{"compound": "Pt₅V₂Zr", "space_group": "I4/mmm, No. 139", "method": "ML-r²SCAN", "abs. cross section per particle volume (small sphere in water, 400–700 nm) [μm²/μm³]": 8.5}
{"compound": "ordered MgPt₂Sb₀.₅As₁.₅", "space_group": "P4̄m2, No. 115", "method": "ML-r²SCAN", "abs. cross section per particle volume (small sphere in water, 400–700 nm) [μm²/μm³]": 18}
{"compound": "Rh₄NiAg₅", "space_group": "P4/mmm, No. 123", "method": "ML-r²SCAN", "abs. cross section per particle volume (small sphere in water, 400–700 nm) [μm²/μm³]": 17}
{"compound": "Ta2V9Si3GeN3", "space_group": "P31m", "method": "ML-r²SCAN", "abs. cross section per particle volume (small sphere in water, 400–700 nm) [μm²/μm³]": 13}
{"compound": "UMnRbS₃", "space_group": "Cmcm, No. 63", "method": "ML-r2SCAN+rVV10", "abs. cross section per particle volume (small sphere in water, 400–700 nm) [μm²/μm³]": 6.7}
{"compound": "Ru5Pd2Ir", "space_group": "Pbam", "method": "ML-r²SCAN", "abs. cross section per particle volume (small sphere in water, 400–700 nm) [μm²/μm³]": 6.4}
{"compound": "AlCuTi₄N₂", "space_group": "C2/m, No. 12", "method": "ML-r²SCAN", "abs. cross section per particle volume (small sphere in water, 400–700 nm) [μm²/μm³]": 15}
{"compound": "ZrBiPSe", "space_group": "R3m, No. 160", "method": "ML-r²SCAN", "abs. cross section per particle volume (small sphere in water, 400–700 nm) [μm²/μm³]": 13}
{"compound": "RhMn₂Si₃", "space_group": "P6/mmm, No. 191", "method": "ML-r²SCAN", "abs. cross section per particle volume (small sphere in water, 400–700 nm) [μm²/μm³]": 14}
{"compound": "Zn₂Pd₂Cu", "space_group": "P1̄, No. 2", "method": "ML-r²SCAN", "abs. cross section per particle volume (small sphere in water, 400–700 nm) [μm²/μm³]": 25}
{"compound": "Ti₄AsSbN₂", "space_group": "P6̄m2, No. 187", "method": "ML-r²SCAN", "abs. cross section per particle volume (small sphere in water, 400–700 nm) [μm²/μm³]": 16}
{"compound": "Rh₄Pd₄In₂Al₃Ca₈", "space_group": "Pmmn, No. 59", "method": "ML-r²SCAN", "abs. cross section per particle volume (small sphere in water, 400–700 nm) [μm²/μm³]": 25}
{"compound": "Pt₂Co₇Fe₁₅Al₂₈", "space_group": "P6₃/mmc, No. 194", "method": "ML-r²SCAN", "abs. cross section per particle volume (small sphere in water, 400–700 nm) [μm²/μm³]": 15}
{"compound": "In₂RhMg₈", "space_group": "I4/mmm, No. 139", "method": "ML-r²SCAN", "abs. cross section per particle volume (small sphere in water, 400–700 nm) [μm²/μm³]": 11}
{"compound": "Ru₄Mo₆Ni₃Zn₁₀Mn₂", "space_group": "C2/m, No. 12", "method": "ML-r²SCAN", "abs. cross section per particle volume (small sphere in water, 400–700 nm) [μm²/μm³]": 10}
{"compound": "In₂Y₂Si₂Te", "space_group": "I4/mmm, No. 139", "method": "ML-r²SCAN", "abs. cross section per particle volume (small sphere in water, 400–700 nm) [μm²/μm³]": 15}
{"compound": "PtZrY", "space_group": "Cmcm, No. 63", "method": "ML-r²SCAN", "abs. cross section per particle volume (small sphere in water, 400–700 nm) [μm²/μm³]": 18}
{"compound": "Ga₈Ag₄La", "space_group": "I4/mmm, No. 139", "method": "ML-r²SCAN", "abs. cross section per particle volume (small sphere in water, 400–700 nm) [μm²/μm³]": 10}
{"compound": "PdRhPt₆", "space_group": "R3̄, No. 148", "method": "ML-r²SCAN", "abs. cross section per particle volume (small sphere in water, 400–700 nm) [μm²/μm³]": 10}
{"compound": "Ir₃ZrSc₂", "space_group": "P4/mmm, No. 123", "method": "ML-r²SCAN", "abs. cross section per particle volume (small sphere in water, 400–700 nm) [μm²/μm³]": 17}
{"compound": "Ba₄Ga₃Ca", "space_group": "P4/mmm, No. 123", "method": "ML-r²SCAN", "abs. cross section per particle volume (small sphere in water, 400–700 nm) [μm²/μm³]": 35}
{"compound": "La₄CaSe₅", "space_group": "I4/m, No. 87", "method": "ML-r2SCAN+rVV10", "abs. cross section per particle volume (small sphere in water, 400–700 nm) [μm²/μm³]": 24}
{"compound": "Mo₂FeRh", "space_group": "P4/mmm, No. 123", "method": "ML-r²SCAN", "abs. cross section per particle volume (small sphere in water, 400–700 nm) [μm²/μm³]": 8.6}
{"compound": "Y₂TeCu₂", "space_group": "P4/mbm, No. 127", "method": "ML-r²SCAN", "abs. cross section per particle volume (small sphere in water, 400–700 nm) [μm²/μm³]": 19}
{"compound": "Sc₂SiPt₄Ga", "space_group": "P4/mmm, No. 123", "method": "ML-r²SCAN", "abs. cross section per particle volume (small sphere in water, 400–700 nm) [μm²/μm³]": 14}
{"compound": "La3Cu4Pt2", "space_group": "C2/m", "method": "ML-r²SCAN", "abs. cross section per particle volume (small sphere in water, 400–700 nm) [μm²/μm³]": 18}
{"compound": "ScY₃Si₈", "space_group": "P4̄m2, No. 115", "method": "ML-r²SCAN", "abs. cross section per particle volume (small sphere in water, 400–700 nm) [μm²/μm³]": 14}
{"compound": "Ni6RhZn2", "space_group": "C2/m", "method": "ML-r²SCAN", "abs. cross section per particle volume (small sphere in water, 400–700 nm) [μm²/μm³]": 16}
{"compound": "W₃RhMo₆MgCa", "space_group": "P1̄, No. 2", "method": "ML-r²SCAN", "abs. cross section per particle volume (small sphere in water, 400–700 nm) [μm²/μm³]": 10}
{"compound": "MgPt3B2", "space_group": "P6422", "method": "ML-r²SCAN", "abs. cross section per particle volume (small sphere in water, 400–700 nm) [μm²/μm³]": 14}
{"compound": "AlAg₆", "space_group": "R3̄m, No. 166", "method": "ML-r²SCAN", "abs. cross section per particle volume (small sphere in water, 400–700 nm) [μm²/μm³]": 35}
{"compound": "BiCa₂F₂", "space_group": "I4/mmm, No. 139", "method": "ML-r²SCAN", "abs. cross section per particle volume (small sphere in water, 400–700 nm) [μm²/μm³]": 27}